Formula & Space group & Functional & Phonon-limited resistivity at 300 K [μΩ cm] \\
\hline
Y₂Ga₂Si & C2/m & ML-r2SCAN meta-GGA & 51 \\